Machine-learning estimates, not calculations

When Fe3Al2Si4(010) [Cmcm] on top of Ba3MgNb2O9(11-20) [P-3m1] is calculated with ML-estimated r2SCAN+rVV10 (remark: this method failed a lab check: work of separation), the interfacial work of separation is 1.9 J m⁻². When Mo2C(010) [Pbcn] on top of MoP2(010) [Cmc21] is calculated with ML-estimated r2SCAN+rVV10, the interfacial work of separation is 3.1 J m⁻². When Ag(100) [Fm-3m] on top of Rh2P(110) [Fm-3m] is calculated with ML-estimated r2SCAN+rVV10, the interfacial work of separation is 2.4 J m⁻². When ZrGe(001) [Pnma] on top of YGe(010) [Cmcm] is calculated with ML-estimated r2SCAN+rVV10, the interfacial work of separation is 2.1 J m⁻². When Ga(100) [Cmce] on top of YMg(100) [Pm-3m] is calculated with ML-estimated r2SCAN+rVV10, the interfacial work of separation is 2.7 J m⁻². We ran ML-estimated r2SCAN+rVV10 on ZrMo2(110) [Fd-3m] on top of RuAl(110) [Pm-3m] and found that its interfacial work of separation is 4.6 J m⁻². When P-3m1 Sm2O2Se(01-11) on Pnma GeSe(100) is calculated with ML-estimated r2SCAN+rVV10, the interfacial work of separation is 0.3 J m⁻². We ran ML-estimated r2SCAN+rVV10 on GaAs(100) [F-43m] on top of Ba2ZnO3(001) [C2/c] and found that its interfacial work of separation is 1.1 J m⁻². We ran ML-estimated r2SCAN+rVV10 on C2/m TiO(20-1) on Pm-3m Pd3Sn(100) and found that its interfacial work of separation is 3.1 J m⁻². When Cu(100) [Fm-3m] on top of Nb3Te4(10-10) [P63/m] is calculated with ML-estimated r2SCAN+rVV10, the interfacial work of separation is 1.6 J m⁻². When P63/mmc Ru(0001) on C2/m Pt3Si(110) is calculated with ML-estimated r2SCAN+rVV10, the interfacial work of separation is 4.6 J m⁻². When P63/mmc Ti2GaN(0001) on Fm-3m Ac(111) is calculated with ML-estimated r2SCAN+rVV10, the interfacial work of separation is 2.6 J m⁻². We ran ML-estimated r2SCAN+rVV10 on HoHg(110) [Pm-3m] on top of CaTiO3(010) [Pnma] (remark: this method failed a lab check: work of separation) and found that its interfacial work of separation is 2.2 J m⁻². When P63/mmc Hf(10-11) on C2/m Ga2O3(100) is calculated with ML-estimated r2SCAN+rVV10 (remark: this method failed a lab check: work of separation), the interfacial work of separation is 3.3 J m⁻². We ran ML-estimated r2SCAN+rVV10 on Cu2GeTe3(010) [Imm2] on top of PbS(100) [Fm-3m] (remark: this method failed a lab check: work of separation) and found that its interfacial work of separation is 0.4 J m⁻². We ran ML-estimated r2SCAN+rVV10 on Al(111) on a rutile-structured OsO2(110) substrate (remark: this method has passed no lab check, and failed one on pairs that react) and found that its interfacial work of separation is 2.8 J m⁻².